Surrogate-model predictions

We ran surrogate r2SCAN+rVV10 on F-43m TiNiSn(110) on Fddd Ag2SeO4(011) and found that its work of separation is 2.6 J/m².